RbNiO₂ in I-42d; ML-r2SCAN+U and HSE06; lattice contribution to the permittivity ε_latt 5.5
Li₃Y₁₁Mg₂S₂₀ in Cmmm; ML-DFT (r2SCAN); lattice contribution to the permittivity ε_latt 9.8
LuNbO₄ in I4₁/amd; ML-DFT (r2SCAN); lattice contribution to the permittivity ε_latt 8.6
RbScCoCuO in Ama2; ML-r2SCAN+U and HSE06; lattice contribution to the permittivity ε_latt 5.8
IrO(OH) in R3m; ML-r2SCAN+U+rVV10 and HSE06; lattice contribution to the permittivity ε_latt 3.30
Ba₂SO₄ in P2/c; ML-r2SCAN and r2SCAN+rVV10; lattice contribution to the permittivity ε_latt 9.3
NiSrMn2O6 in P63/mmc; ML-r2SCAN+U and HSE06; lattice contribution to the permittivity ε_latt 9.6
K3VO3Te in P21/m; ML-DFT (r2SCAN); lattice contribution to the permittivity ε_latt 3.91
Sr₃Ga₂WO₉ in Immm; ML-DFT (r2SCAN); lattice contribution to the permittivity ε_latt 26.9
Ca₄Mg₂S₃O₃ in Immm; ML-DFT (r2SCAN); lattice contribution to the permittivity ε_latt 11.9
BaZnP4N8 in I-4; ML-r2SCAN and HSE06; lattice contribution to the permittivity ε_latt 6.4
SnGe2O3F6 in Pca21; ML-r2SCAN and r2SCAN+rVV10; lattice contribution to the permittivity ε_latt 4.18